Every entry in this file is a machine-learned estimate of what the listed functional would return, not a calculated or measured result. Some random noise has been added.

The predicted complex binding energy (> 0 is attractive) for neutral defects for a defect pair of B incorporated on the Ge sublattice and O in an interstitial position (B_Ge–Oᵢ) in zinc blende SiGe (F-43m, no. 216, ordered alloy), using ML-predicted HSE06 hybrid DFT, is 1.0 eV.
What does ML-predicted HSE06 hybrid DFT give for the binding energy (positive if they attract) (between neutral defects) of an interstitial boron atom complexed with an interstitial zinc atom (B_i–Zn_i) in Ge? about 2.1 eV.
In the case of the defect in α-Ge made by adding interstitial S to the dopant-decorated vacancy Ga2V, the sequential binding energy (energy with which the preformed neutral cluster holds one further neutral interstitial) from ML-predicted HSE06 hybrid DFT is 4.7 eV.
In the ML-predicted HSE06 hybrid DFT description of the Ni interstitial held at a vacancy whose nearest neighbours include four N in germanium (Ge) (remark: all defects neutral), the binding energy of the added interstitial is 0.6 eV.
Density functional theory with ML-predicted HSE06 hybrid DFT puts the pair binding energy for neutral pair from neutral constituents (energy cost of separating the pair) for a defect pair of a substitutional phosphorus atom and a substitutional titanium atom in diamond cubic Si (Fd-3m, No. 227) at about 0.99 eV.
Turning to In substituting for Ge neighboring Pt substituting for Ge (In$_\text{Ge}$–Pt$_\text{Ge}$) in zinc-blende Si$_{0.5}$Ge$_{0.5}$ (F-43m, modeled as an ordered alloy), the ML-predicted HSE06 hybrid DFT binding energy (positive if they attract) (between neutral defects) amounts to about 0.2 eV.
The ML-predicted HSE06 hybrid DFT prediction for the binding energy (positive if they attract) (between neutral defects) of a Br-for-Ge substitution neighboring Cr in an interstitial position (Br_Ge–Cr_i) in zinc-blende Si0.5Ge0.5 (ordered alloy structure) is 2.2 eV.
[ML-predicted HSE06 hybrid DFT] The total binding energy (neutral cluster relative to all its separate neutral parts, positive if bound) for the dopant-decorated vacancy AsIn3V in diamond-cubic germanium is 4.31 eV.
According to ML-predicted HSE06 hybrid DFT, the complex binding energy (positive means attraction) for neutral pair from neutral constituents for a Co substitutional on Ge complexed with a B substitutional on Si (CoGe–BSi) in zinc-blende SiGe (an ordered alloy) equals -0.14 eV.
This section concerns a Ta-vacancy complex in diamond-cubic Ge (Fd3̄m), whose binding energy (positive if they attract) (between neutral defects) in ML-predicted HSE06 hybrid DFT is about 2.3 eV.
What does ML-predicted HSE06 hybrid DFT give for the binding energy (positive if they attract) (between neutral defects) of a complex of a substitutional Na impurity and interstitial Na in diamond-cubic Ge (Fd-3m, no. 227)? 1.5 eV.
Modelling hafnium incorporated on the silicon sublattice paired with nitrogen in an interstitial position in zinc-blende Si0.5Ge0.5 (No. 216, modeled as an ordered alloy) with ML-predicted HSE06 hybrid DFT, one finds that the pairing energy (positive = bound) for neutral defects is 1.8 eV.
Turning to a vacancy with one As and three Se on neighbouring lattice sites in diamond cubic Si (Fd-3m, No. 227), the ML-predicted HSE06 hybrid DFT vacancy-dopant cluster binding energy (amount by which the neutral cluster lies below all its isolated neutral parts) amounts to 9.8 eV.
The binding energy (positive if they attract) (between neutral defects) that ML-predicted HSE06 hybrid DFT assigns to the Nb–Li complex (Nb_{Si}–Liᵢ) in diamond cubic Si (Fd3̄m, #227) is about 0.7 eV.
For the total binding energy (fully separated minus clustered, neutral charge states throughout) of a monovacancy with two Bi and two Mg substituted in its first shell in Ge, ML-predicted HSE06 hybrid DFT yields 5.64 eV.
Entry for the Sn–C complex (Sn_Ge–Cᵢ) in diamond-cubic germanium (Fd-3m): ML-predicted HSE06 hybrid DFT binding energy (positive if they attract) (between neutral defects) = 0.5 eV.
The ML-predicted HSE06 hybrid DFT value of the complex binding energy for neutral pair from neutral constituents (positive = bound) for Au on Si's site next to O on Si's site in zinc-blende SiGe (F-43m, an ordered alloy) is 1.39 eV.
